Output of a DFT surrogate for real and hypothetical materials.

With ML-r2SCAN+U and HSE06, we obtain for NiSiF6 (space group R-3) a sub-bandgap reflectance of 0.0345. With ML-r2SCAN+rVV10, we obtain for C11H8Cl2N2OS (space group P-1) an estimated volume deformation potential of the minimum direct band gap of 1.07 eV. Calculations on LaRhTeO6 (space group P-31c) (temp. 300 K) with ML-r2SCAN yield a phonon thermal conductivity for a grain size of 100 nm of 5.7 W/mK. With ML-r2SCAN+rVV10, we obtain for LiC(101) [Immm] with an YAlO3(110) [Pnma] overlayer a shortest interatomic distance across the interface of 1.84 Å. Calculations on CuHgSCl (space group Pbam) with ML-r2SCAN yield a zero-point energy of 27.8 meV atom⁻¹. Calculations on RbSc5Te8 (space group C2/m) with ML-HSE06+D3 yield a total magnetic moment per atom of 0.000 μ_B/atom. With ML-r2SCAN + spin-orbit coupling, we obtain for Y5AgTe7Se (space group P21) a bandgap (r2SCAN, SOC included) of 0.73 eV. Calculations on Mg3Al6Sb18Pd7 (space group C2/m) with ML-r2SCAN+rVV10 yield a binding energy per atom relative to free atoms (SOC included) of 3.52 eV/atom. With ML-r2SCAN shifted to the HSE06 gap, we obtain for Rb2Hg2MoO6 (space group C2/m) an estimated offset of the absorption onset above the band gap of 0.570 eV. With ML-r2SCAN + spin-orbit coupling, we obtain for Rb2LiScF6 (space group Fm-3m) a spin-splitting strength α in the conduction band of 0.0000 eV Å. With ML-r2SCAN, we obtain for Mg5Ni4Ga (space group P-3m1) an electronic density of states at the Fermi level N(EF) of 0.492 per eV per atom. With ML-r2SCAN+rVV10, we obtain for CuPd(110) in contact with B-terminated ReB2(0001) (remark: this method failed a lab check) an effective work of adhesion min(W_sep, 2γ_metal) of 3.05 J m⁻².